These calculated values have been blurred a little, so none is exact.

The approximate DFT (r2SCAN) functional places the transition level above valence band (+1/0) for nitrogen in an interstitial position paired with carbon in an interstitial position in diamond cubic Si (#227) (remark: at or just beyond a band edge in HSE06) at -0.02 eV.
The approximate hybrid DFT (HSE06) data give the binding energy (positive if they attract) (between neutral defects) for Ga on Si's site next to interstitial O in 4H-SiC (P63mc) as 1.3 eV.
The energy relative to the main interface site (in place of Si, in the sixth atomic layer of Si) obtained with approximate DFT (r2SCAN) for Sn in place of Ge or Si at the interface of Ge on Si(111) (1.95×10¹⁴ per cm²) is 0.06 eV.
In approximate r2SCAN+rVV10 with HSE06 band edges, the conduction offset (film less substrate) associated with a cubic MgSe2(100)/trigonal Te(10-10) stack is 1.46 eV.
Note on Si0.5Ge0.5 on Ge(001) with a substitutional Tl impurity (Ge or Si site) at the interface (0.78×10¹⁴ cm⁻²) (remark: the alloy is an ordered stand-in): segregation energy (from the interior of Si0.5Ge0.5) with approximate DFT (r2SCAN) is about -0.1 eV.
For the segregation energy at the deepest site of W in Ag at 450 K, approximate DFT (r2SCAN) yields about 0.04 eV.
With the approximate hybrid DFT (HSE06) functional, the transition level below conduction band (0/-2) for gallium on the hafnium site paired with aluminum on the hafnium site in ordered Hf0.5Zr0.5O2 (#7, long-range-ordered alloy) (remark: the host may rearrange around Al_Hf–Ga_Hf(0)) works out to 3.62 eV.
Approximate r2SCAN+rVV10 | F-43m InP(110) on P3m1 CuScS2(11-20) | work of separation | 0.3 J/m²
The short answer is that the approximate hybrid DFT (HSE06) partition energy (inside In0.25Ga0.75N less inside GaN) for Se in place of N at the interface of In0.25Ga0.75N on GaN(0001) (2.85×10¹⁴ per cm²) is -0.3 eV.
With the approximate hybrid DFT (HSE06) functional, the migration barrier (in all three dimensions) for fluorine interstitial migration in Sc2O3 (#206, bixbyite, 1- charge state) works out to about 1.58 eV.
For B incorporated on Al or Ga sites at the AlN/GaN(0001) heterojunction interface (0.71×10¹⁴ cm⁻²), approximate DFT (r2SCAN) gives the segregation energy (from the interior of GaN) as -0.04 eV.
Q: What is the approximate DFT (r2SCAN) migration barrier (along [0 1 0]) for He migration by the interstitial mechanism in Ga2O3 (C2/m, β-phase, charge 0)? A: about 0.3 eV.
In the case of a bilayer with MoSTe on top of MoSeTe, the electron barrier from the lower sheet into the upper from approximate r2SCAN+rVV10 with HSE06 band edges is 0.2 eV.
The predicted unrelaxed work of separation for a film of crystalline NbTaC2 on a-ZrO2 (remark: a learned potential made the glass), using approximate DFT (r2SCAN), is 1.8 J/m².
Going by approximate DFT (r2SCAN), the transition level above valence band (+2/+1) for iron on the gallium site paired with arsenic on the nitrogen site in hexagonal GaN should be 0.19 eV.
In approximate r2SCAN+rVV10 with HSE06 band edges, the electron barrier from the lower sheet into the upper associated with a bilayer with Mo0.5W0.5Te2 on top of BiTeI (remark: unreliable, as it has next to no gap) is about 1.21 eV.
Turning to sulfur on a lattice site paired with carbon on a lattice site in diamond cubic Si (#227), the approximate hybrid DFT (HSE06) binding energy (positive if they attract) (Fermi level at the valence band's top) amounts to 0.19 eV.
